Estimates for ideal, clean interfaces

1. MgPd(100)/RbF(100) interface: surrogate r²SCAN+rVV10 (remark: this method failed a lab check: work of separation) work of separation per unit area 0.4 J/m^2
2. ZrRu(100)/LaBi(100) interface: surrogate r²SCAN+rVV10 work of separation per unit area 3 J/m^2
3. cubic CdS(110)/SrS(100) interface: surrogate r²SCAN+rVV10 work of separation per unit area 0.5 J/m^2
4. P-3m1 PtSe2(0001) on P42/mnm MnF2(110): surrogate r²SCAN+rVV10 (remark: this method failed a lab check: work of separation) work of separation per unit area 0.3 J/m^2
5. Al(001) on top of Si-terminated W5Si3-structured W5Si3(110): surrogate r²SCAN+rVV10 (remark: this method has passed no lab check, and failed one on pairs that react) interface separation energy 2.1 J/m^2
6. SrPd2(100)/La2Sn2O7(100) interface: surrogate r²SCAN+rVV10 (remark: this method failed a lab check: work of separation) work of separation per unit area 3.6 J/m^2
7. FeAl6(111)/NbSe3(001) interface: surrogate r²SCAN+rVV10 work of separation per unit area 1.1 J/m^2
8. YSi(010)/Ti2O3(0001) interface: surrogate r²SCAN+rVV10 work of separation per unit area 2.2 J/m^2
9. monoclinic MoO2(10-1)/BaZnF4(110) interface: surrogate r²SCAN+rVV10 (remark: this method failed a lab check: work of separation) work of separation per unit area 0.8 J/m^2
10. Im-3m Na(100) on Pnma LaYO3(100): surrogate r²SCAN+rVV10 (remark: this method failed a lab check: work of separation) work of separation per unit area 0.5 J/m^2
11. RuO2(100)/TaN(10-10) [P-6m2] interface: surrogate r²SCAN+rVV10 work of separation per unit area 1.7 J/m^2
12. LaPd3(110)/NdPdBi(110) interface: surrogate r²SCAN+rVV10 (remark: this method failed a lab check: work of separation) work of separation per unit area 2.4 J/m^2
13. Nb5Se4(100)/BaAg5(11-21) interface: surrogate r²SCAN+rVV10 work of separation per unit area 0.9 J/m^2
14. Ir3Si(001)/Sr4As2O(001) interface: surrogate r²SCAN+rVV10 (remark: this method failed a lab check: work of separation) work of separation per unit area 2 J/m^2
15. CuSe2(001)/PdCu3(110) interface: surrogate r²SCAN+rVV10 work of separation per unit area 2.1 J/m^2
16. Ni(100)/CdZnTe2(112) [zincblende (110)] interface: surrogate r²SCAN+rVV10 (remark: this method failed a lab check: work of separation) work of separation per unit area 1.8 J/m^2
17. Ag2BaSnS4(001)/SrY2O4(001) interface: surrogate r²SCAN+rVV10 work of separation per unit area 0.6 J/m^2
18. Cu3Al(001)/LaBO3(100) interface: surrogate r²SCAN+rVV10 (remark: this method failed a lab check: work of separation) work of separation per unit area 1.2 J/m^2
19. Pmmn Cu3Sn(100) on I4/mmm NbGa3(101): surrogate r²SCAN+rVV10 work of separation per unit area 2.7 J/m^2
20. V2C(110)/DyH2(110) interface: surrogate r²SCAN+rVV10 work of separation per unit area 3.1 J/m^2
21. NbPd3(001)/Na(100) interface: surrogate r²SCAN+rVV10 work of separation per unit area 1.5 J/m^2
22. Pm-3m HfRu(111) on P-4m2 Ga2AsP(001) [zincblende (100)]: surrogate r²SCAN+rVV10 (remark: this method failed a lab check: work of separation) work of separation per unit area 3.4 J/m^2
23. P-62m Pd2Si(11-21) on P63/mmc Zr(10-11): surrogate r²SCAN+rVV10 work of separation per unit area 3.8 J/m^2
24. NbIr3(100)/Ni(111) interface: surrogate r²SCAN+rVV10 work of separation per unit area 5.3 J/m^2